Surrogate-model predictions

Q: What does ML-predicted hybrid DFT (HSE06) give for the (Ag_{Hf} + Sn_{Hf}) complex in monoclinic hafnium dioxide (space group P21/c, monoclinic)?
A: The Eb (Ag_{Hf}^-1 + Sn_{Hf}^0 ⇌ (Ag_{Hf}–Sn_{Hf})^-1, energy cost of separating the pair) is 0.24 eV.